Output of a DFT surrogate for materials that may not exist

| Crystal | Symmetry | Functional | Electrical resistivity at 300 K [micro-ohm cm] |
|---|---|---|---|
| rhombohedral Sr<sub>4</sub>Rh<sub>9</sub>Ge<sub>5</sub> | R-3m, #166 | ML-r2SCAN | 43 |
| La5Ge2S3 | C2/m | ML-PBEsol | 34 |
| Hf2LaN | Cmmm | ML-r2SCAN | 40 |
| Ba5SrAu3 | P2/m | ML-r2SCAN | 94 |
| Ti3ZnB5 | #189 | ML-r2SCAN | 14 |
| trigonal LaY<sub>17</sub>Zn<sub>4</sub>In<sub>3</sub>Ru<sub>2</sub> | P3m1, #156 | ML-r2SCAN | 188 |
| orthorhombic Sc<sub>5</sub>In<sub>2</sub>Si<sub>2</sub> | Cmce, #64 | ML-r2SCAN | 79 |
| orthorhombic ScCuGe<sub>2</sub> | Pnma, #62 | ML-r2SCAN | 43 |
| monoclinic K<sub>3</sub>TiIr<sub>8</sub>O<sub>18</sub> | Cm, #8 | ML-r2SCAN | 111 |
| orthorhombic LaScC<sub>2</sub> | Pnma, #62 | ML-r2SCAN | 112 |
| tetragonal Cu<sub>9</sub>Al<sub>2</sub>Ge | P4/mmm, #123 | ML-r2SCAN | 5 |
| hexagonal LaCoSi<sub>2</sub> | P-62c, #190 | ML-r2SCAN | 61 |
| rhombohedral Ba<sub>2</sub>AgGa | R3m, #160 | ML-r2SCAN | 78 |
| HoCu2In | Fm-3m | ML-r2SCAN | 15 |
| orthorhombic SrRhZn<sub>2</sub> | Cmcm, #63 | ML-r2SCAN | 24 |
| Ta5CdB8 | P-6m2 | ML-r2SCAN | 20 |